# Properties predicted by machine learning for real and hypothetical materials (not first-principles results)

We ran ML-hybrid DFT (HSE06) on NiCeO3 (301) (Pnma, #62) (from the bulk band edges) and found that its ionisation energy is 6.5 eV. When half-Heusler SnRhTa (331) (from the bulk band edges) is calculated with ML-hybrid DFT (HSE06), the ionisation energy is 4.9 eV. When SnHgCu2TeS3 (010) (Cm, #8) (from the bulk band edges) is calculated with ML-DFT (r2SCAN), the ionisation energy is 5.4 eV. We ran ML-hybrid DFT (HSE06) on BiRaCsTeO6 (001) (P4/nmm, #129) (from the bulk band edges) and found that its ionisation energy is 4.0 eV. When PrCsS2 (0001) (R-3m, #166) (from the bulk band edges) is calculated with ML-hybrid DFT (HSE06) (remark: 4f levels left out), the ionisation energy is 2.4 eV. When Pb3AgLaSr2Ba2 (102) (Pnma, #62) (from the bulk band edges) is calculated with ML-hybrid DFT (HSE06), the ionisation energy is 2.9 eV. When C12H17NO4S (001) (P21, #4) (from the bulk band edges) is calculated with ML-hybrid DFT (HSE06), the ionisation energy is 6.2 eV. We ran ML-hybrid DFT (HSE06) on PbCa2S4 (100) (Pnma, #62) (from the bulk band edges) and found that its ionisation energy is 7.0 eV.